ML-DD-RSH-CAM predicts that interstitial Cu in CuAl3O5 (P-1) (remark: further charges may be stable) has a transition level above valence band (+1/0) of 4.4 eV.
ML-r2SCAN with HSE06 band edges gives Se substituting for As (Se_As) in AgSrAsO4 (Cmcm) (remark: further charges may be stable) a transition level above valence band (+1/0) of 2.6 eV.
ML-HSE06 gives Mg substituting for O (Mg_O) in AuSO3 (P-1) (remark: further charges may be stable) a transition level above valence band (+1/0) of 0.9 eV.
ML-DD-RSH-CAM predicts that O substituting for P (O_P) in Au2BaP4 (Fddd) (remark: further charges may be stable) has a transition level above valence band (+1/0) of 0.3 eV.
ML-DD-RSH-CAM gives Al substituting for Mg (Al_Mg) in Mg2CaAs2 (P-3m1) (remark: further charges may be stable) a transition level above valence band (+1/0) of 2.1 eV.
ML-r2SCAN+rVV10 with HSE06 band edges predicts that Br vacancy in LaBr3 (P63/m) (remark: further charges may be stable) has a transition level above valence band (+1/0) of 3.5 eV.
ML-DD-RSH-CAM predicts that N substituting for Ge (N_Ge) in gamma-Sr2GeSe4 (remark: further charges may be stable) has a transition level above valence band (+1/0) of 1.8 eV.
ML-DD-RSH-CAM gives Si substituting for Al (Si_Al) in Al2GaAs3 (Cc) (remark: further charges may be stable) a transition level above valence band (+1/0) of 2.2 eV.
ML-r2SCAN with HSE06 band edges gives interstitial H (H_i) in Na3SbO3 (I-43m) (remark: further charges may be stable) a transition level above valence band (+1/0) of 2.2 eV.
ML-HSE06 gives Cl on O's site in GaFeO3 (Ia-3) (remark: further charges may be stable) a transition level above valence band (+1/0) of 3.4 eV.
ML-r2SCAN with HSE06 band edges predicts that an O-site vacancy (V_O) in LaSr2SbO6 (P2_1/c) (remark: further charges may be stable) has a transition level above valence band (+1/0) of 2.8 eV.
ML-HSE06 predicts that Al on Be's site in Ag2BeSiSe4 (I-4) (remark: further charges may be stable) has a transition level above valence band (+1/0) of 2.4 eV.